# Machine-learning estimates for real and hypothetical materials (not simulated directly)

Rb2KNbTe4 (Fddd), (111) surface / ML-DFT-r2SCAN / ionization potential: 4.22 eV
Zn2SiS3 (Cmc21), (100) surface / ML-DFT-r2SCAN / ionization potential: 5.83 eV